These calculated values have been blurred a little, so none is exact

Formula, Symmetry, System, Functional, Remark, Result
monoclinic HfO2, -, Ca on Hf's site next to La on Hf's site, approximate HSE06, the host may rearrange around Ca_Hf–La_Hf(0); the host may rearrange around Ca_Hf(0), binding energy (positive if they attract) (between neutral defects) 0.73 eV
tetragonal SrTiO3, -, single F atom replacing O next to the Sr vacancy, approximate HSE06, "sensitive to the host's soft mode; the perfect host can distort, which the reference lacks", binding energy with the Fermi level at mid-gap -0.61 eV
molybdenite (MoS2), P63/mmc, 1NN complex of C occupying one S site with one Re atom in place of a host Mo atom, approximate HSE06, the donor level of Re_Mo is probably too deep, "binding energy, neutral complex from neutral partners 1.29 eV"
α-Al2O3, -, complex of a Ga atom occupying an Al site and Ga at an Al site, approximate HSE06, -, association energy for Ga_Al(0) + Ga_Al(+1) → Ga_Al–Ga_Al(+1) 0.15 eV
zircon-type HfSiO4, -, complex of N on the O site and Si at a Hf site, approximate HSE06, -, binding energy in the neutral charge state 1.24 eV
baddeleyite (ZrO2), -, nearest-neighbour pair of the Nb-on-Zr substitution and an empty O lattice site, approximate HSE06, -, binding energy when E_F lies at the conduction band's bottom 0.34 eV
4H-SiC, -, complex of the B_C substitutional defect and Al at a site normally held by Si at nearest-neighbour separation, approximate HSE06, -, binding energy (positive if they attract) (between neutral defects) 1.28 eV
wurtzite GaN, P63mc, cadmium atom occupying a gallium site paired with zinc replacing a gallium atom, approximate HSE06, -, binding energy (Fermi level at mid-gap) -0.27 eV